Formula & Space group & Method & Im ε$_{inter}$ at ħω = 3 eV \\
\hline
CaAu8In2 & C2/m & ML-r²SCAN & 7.00 \\
AcSnSe & P$\bar{1}$ & ML-r2SCAN+rVV10 & 9.1 \\
SrBaCuGa$_{2}$Si & Fmmm & ML-r²SCAN & 10.1 \\
Ca$_{2}$RhN$_{2}$ & P$\bar{3}$m1 & ML-r²SCAN & 6.78 \\